Machine-learning estimates, not calculations

ML-estimated HSE06 gives a ruthenium-for-silicon substitution adjacent to a carbon interstitial in 4H-SiC a pairing energy for (Ru(Si)-C(i))^{••} from Ru(Si)^{•} + C(i)^{•} (energy released on pairing) of 1.23 eV.